Estimates, from a fitted model

# ML-estimated elastic constant C44 [GPa]; ML-estimated formation enthalpy [eV/atom]; ML-estimated bulk modulus [GPa]; ML-estimated melting point [K]
KCl0.31Br0.69 (Fm-3m, No. 225), 5.6 -2.11 16 980
Mn2.3Ti0.2Ga, 80 -0.21 130 1400
Na0.25Cs0.75I, 5.8 -1.73 13 820
Cr2.91Pt1.09, 77 -0.11 230 1800
V3P, 110 -0.70 200 2000
MnSiNi2, 110 -0.44 170 1500
VCrTe, 46 -0.28 69 1600
Au3CdF12K, 11 -1.60 22 640